Estimates, from a fitted model

# ML-estimated Debye temperature Θ_D [kelvin]
Ba₀.₃Ca₀.₇Sn₃ is 200
rhombohedral Fe₀.₀₄Al₀.₉₆F₃ (R3̄c, #167) is 580
B₃Ir₇ is 300
Nb₇Sn₂Zn₈Pd₂ is 330
SrNi₂ is 250
YV₆Mg₆ is 390
K₅LiSi₂NiO₈ is 390
AlZnAgSe₃ is 230